Machine-learning estimates, not calculations

{"compound": "In2O3", "space_group": "Ia-3", "system": "N migration by the vacancy mechanism, bixbyite, on O's site, paired with a vacancy of O, charge +3", "method": "ML-estimated r2SCAN", "migration barrier [eV]": 1.45}